formula; space group; method; result
MgTa2O6; #150; ML-r2SCAN; G 107 GPa
BaY2Si6(11-21) slab; #191; ML-r2SCAN; γ_surf 0.5 J/m^2